an ML model of a dielectric-dependent hybrid + SOC predicts that the PbHfO3/CaHfxSn1−xO3 (x = 0.75) heterojunction, strained to KTaO3 (001) (remark: this method failed a lab check) has a conduction band offset ΔEc (positive if lower in PbHfO3) of 2.5 eV.

ML-r2SCAN+rVV10 predicts that CaAg2SiS4 (411) [I222] has an IP of 5.2 eV.